Fd3̄m C (100)/Fm3̄m NaF (100) heterojunction / ML-r²SCAN+rVV10 with HSE06 band edges / conduction offset (film less substrate): -2.04 eV